Rough figures, taken from calculations and perturbed at random.

Using approximate HSE06 hybrid DFT, we find that the barrier to long-range migration in three dimensions for migration of the Ga interstitial in zinc-blende InP (q = +1) is 0.72 eV.
Property: [0 1 0] migration barrier; system: migration of the Pt interstitial in θ-Al2O3 (q = +2); approximate r2SCAN meta-GGA value: 1.23 eV.
With exchange and correlation described by approximate r2SCAN meta-GGA, the barrier to long-range migration in three dimensions for Re migration by the vacancy mechanism in Cu (Fm-3m, fcc, on Cu's site, paired with a vacancy of Cu) (remark: The lowest form has the vacancy as far from the guest as the definition allows, so they may repel, and be kept together only by the definition) is 1.5 eV.
The approximate HSE06 hybrid DFT result for the barrier to long-range migration in three dimensions of migration of the Bi(Si)–V(Si) pair in 3C-SiC (q = 0, unpaired electrons: 1) (remark: The lowest form's or the saddle's largest moves, in the smaller cell and then in HSE06, add up to over 0.8 Å, so HSE06's value is less sure) is 5.79 eV.
As for migration of the Li interstitial in zinc-blende ZnS (q = +1), the barrier to long-range migration in three dimensions with approximate r2SCAN meta-GGA comes out at 0.4 eV.
For migration of the Mo interstitial in polar orthorhombic HfO2 (q = +2) (remark: If the spin changes on the way, to 2 unpaired electrons, the barrier in r2SCAN could be as low as 2.79 eV; If the spin changes on the way, to 2 unpaired electrons, the barrier in HSE06 could be as low as 2.98 eV), the [1 0 0] migration barrier expected from approximate HSE06 hybrid DFT is about 3.4 eV.
Our approximate r2SCAN meta-GGA estimate of the [0 0 1] migration barrier for migration of the vanadium interstitial in zircon-type HfSiO4 (q = +2, unpaired electrons: 3) is 1.09 eV.
For a system consisting of migration of the Si(Ga)–V(Ga) pair in wurtzite GaN (q = -2), the approximate HSE06 hybrid DFT migration energy barrier Em parallel to the (0 0 1) plane is about 3.45 eV.
